Surrogate-model predictions

## 3C-SiC, S occupying one Si site as a nearest neighbour of an extra Cr atom between lattice sites
estimated HSE06 results
binding energy (positive if they attract) (S_Si(+2) + Cr_i(+1) → S_Si–Cr_i(+3)): -0.69 eV

## polar orthorhombic HfO2, In_Hf-Sr_Hf pair
ML-HSE06 results
complex binding energy, In_Hf(-1) + Sr_Hf(+1) → In_Hf–Sr_Hf(0): 0.6 eV